Estimated by a model fitted to DFT

Within ML-estimated r2SCAN+rVV10, Pna21 LiB3O5(100) on P21 HfZrO4(001) [ferroelectric hafnia (100)] is found to have an ideal work of separation of 1.1 J m⁻².
Within ML-estimated r2SCAN+rVV10, CaAg(010) with a Ta(110) overlayer is found to have an ideal work of separation of 2.05 J m⁻².
ZrCoBi(100) with a WO$_{3}$(001) overlayer was studied in ML-estimated r2SCAN+rVV10, where its ideal work of separation equals 1.48 J m⁻².
Within ML-estimated r2SCAN+rVV10, hexagonal MoTe$_{2}$(0001) with a FeRh(110) overlayer (remark: this method failed a lab check: work of separation) is found to have an ideal work of separation of 1.17 J m⁻².
Within ML-estimated r2SCAN+rVV10, Nb$_{4}$N$_{5}$(100) with a VH$_{2}$(110) overlayer is found to have an ideal work of separation of 2.3 J m⁻².
WSe$_{2}$(0001) with a V$_{2}$GaC(10$\bar{1}$0) overlayer was studied in ML-estimated r2SCAN+rVV10 (remark: this method failed a lab check: work of separation), where its ideal work of separation equals 0.44 J m⁻².
SrMg$_{2}$Sb$_{2}$(10$\bar{1}$1) with a RbCl(100) overlayer was studied in ML-estimated r2SCAN+rVV10, where its ideal work of separation equals 0.42 J m⁻².
P63/mmc Zr(0001) on P63/mmc Cr2AlC(10-10) was studied in ML-estimated r2SCAN+rVV10, where its ideal work of separation equals 3.28 J m⁻².
Within ML-estimated r2SCAN+rVV10, Se(10$\bar{1}$0) with a Cu(100) overlayer (remark: this method failed a lab check: work of separation) is found to have an ideal work of separation of 1.8 J m⁻².
Fd-3m LaNi2(111) on Fm-3m TbTe(100) was studied in ML-estimated r2SCAN+rVV10, where its ideal work of separation equals 1.39 J m⁻².
V$_{2}$AlC(0001) with a Pd$_{2}$B(010) overlayer was studied in ML-estimated r2SCAN+rVV10, where its ideal work of separation equals 4.1 J m⁻².
ε-GaSe(0001) with an In(110) overlayer was studied in ML-estimated r2SCAN+rVV10 (remark: this method failed a lab check: work of separation), where its ideal work of separation equals 0.32 J m⁻².